- In0.625Al0.375As0.8125P0.1875/CdSSe (Se fraction 0.1875), coherently strained to (001)-oriented InP: ML-HSE06 with spin–orbit coupling (remark: this method failed a lab check) VBO (first layer relative to the second layer) 0.99 eV
- TaGaSn (P4/nmm), (001) surface: ML-r2SCAN+rVV10 electron work function 4.48 eV
- VSr2N3 (C2/c, No. 15), W on the vanadium site (W_V), in the growth limit that most favours this defect: ML-r2SCAN with HSE06 band edges (remark: further charges may be stable) defect formation energy E^f for a mid-gap Fermi level -0.54 eV
- Ga2PtRu (Fm-3m, No. 225): ML-DFT-r2SCAN shear modulus G 57 GPa
- ordered Cs1.5K0.5CdSn (Pm, No. 6): ML-DFT-HSE06 predicted energy gap 0.62 eV
- BaAsP4 (P21/m, No. 11), H interstitial defect (H_i): an ML model of the study of a defect (r2SCAN, against HSE06's band edges) (remark: further charges may be stable) energy of formation of the defect with the Fermi energy at the gap centre, in the growth limit that favours it 1.08 eV
- amorphous Sn42Fe30Zn28 oxide: ML-r2SCAN+rVV10 (remark: a learned potential made the glass) E_form -1.78 eV atom⁻¹
- Bi4Sn3Hf3Rb2Cs2O20 (I4/mmm, No. 139): ML-DFT-r2SCAN predicted energy gap 2.35 eV